# Output of a DFT surrogate for possibly hypothetical materials

monolayer HfS2 on Cu(100) / ML-r²SCAN+rVV10 with HSE06 band edges (remark: this method failed a lab check) / Schottky barrier to the conduction band 0.29 eV
1L α-In2Se3 (tetrahedral In down)/RuO2(110) / ML-r²SCAN+rVV10 with HSE06 band edges (remark: this method failed a lab check) / Schottky barrier to the conduction band 0.96 eV
1L MoTe2/NbS2 / ML-r²SCAN+rVV10 with HSE06 band edges (remark: this method failed a lab check) / Schottky barrier to the conduction band 1.41 eV
1L h-BN/ZrSiS / ML-r²SCAN+rVV10 with HSE06 band edges (remark: this method failed a lab check) / Schottky barrier to the conduction band 3.70 eV